Properties predicted by machine learning for known or invented materials:

[ML-r2SCAN] Pd2Au4Al3Sn [P4/m]: plasma frequency = 5.6 eV
[ML-r2SCAN] Pt2Tl3 [R-3c]: estimated band gap = 0.0 eV
[ML-r2SCAN] ScV2Ir [F-43m]: estimated band gap = 0.0 eV
[ML-HSE06] Ca4Sn2Sb2Se3 [R-3m]: estimated band gap = 0.6 eV
[ML-r2SCAN] dibarium stannate [P-3m1]: shear modulus = 36 GPa
[ML-r2SCAN] Ag3Pb [Fm-3m]: plasma frequency = 6.6 eV
[ML-r2SCAN] amorphous SiO2/HfO2 with an oxide layer of 75% Tb and 25% La (remark: a learned potential made the glass; this method failed a lab check; the HfO2 is largely crystalline): threshold shift = -0.48 V
[ML-r2SCAN] potassium gallium disulfide [I4/mcm], at 300 K: isotopically pure lattice thermal conductivity = 4 W/(m K)
[ML-r2SCAN] La8CoGa2 [C2/m]: plasma frequency = 2.2 eV
[ML-HSE06] amorphous SiYSrOxNy (Si:Y:Sr = 60:25:15, O:N = 65:35) (remark: a learned potential made the glass): estimated gap with tail states = 4.3 eV
[ML-r2SCAN] amorphous Si72Y28 oxide (remark: a learned potential made the glass): formation energy = -3.1 eV/atom
[ML-r2SCAN] ZrRh3Al2 [P4/mmm]: plasma frequency = 4.8 eV